Machine-learning estimates for possibly hypothetical materials.

Formula  Space group  Functional  Result
ZnMg2Si3N6  #8  ML-r2SCAN, quasi-harmonic to first order  mean linear thermal expansion coefficient at 300 K from r2SCAN 4 10⁻⁶/K
MnMg7Ca2 intermetallic  #139  ML-r2SCAN, quasi-harmonic to first order  mean linear thermal expansion coefficient at 300 K from r2SCAN 20 10⁻⁶/K
CrC (chromium carbide)  #194  ML-r²SCAN  αV/3 at 300 K 5 10⁻⁶/K
VReB2 (vanadium rhenium boride)  #38  ML-r2SCAN, quasi-harmonic to first order  mean linear thermal expansion coefficient at 300 K from r2SCAN 5 10⁻⁶/K
Ta4AlSi4As3  #51  ML-r²SCAN  αV/3 at 300 K 8 10⁻⁶/K
MgNiIrSn intermetallic  #119  ML-r2SCAN, quasi-harmonic to first order  mean linear thermal expansion coefficient at 300 K from r2SCAN 13 10⁻⁶/K
BaCoGe (barium cobalt germanide)  #129  ML-r2SCAN, quasi-harmonic to first order  mean linear thermal expansion coefficient at 300 K from r2SCAN 16 10⁻⁶/K
Rh2NiSi (rhodium nickel silicide)  #225  ML-r²SCAN  αV/3 at 300 K 10 10⁻⁶/K
SrCa7Cu11NiO20  #65  ML-r²SCAN  αV/3 at 300 K 12 10⁻⁶/K
Li2CdTiO4  I-42m  ML-r²SCAN  αV/3 at 300 K 8 10⁻⁶/K
Ti5Fe2Ru8In2Si3  #12  ML-r2SCAN+rVV10, quasi-harmonic to first order  mean linear thermal expansion coefficient at 300 K from r2SCAN 7 10⁻⁶/K
Cd2Cu4Sn2PbSe9  C2/c  ML-r²SCAN  αV/3 at 300 K 11 10⁻⁶/K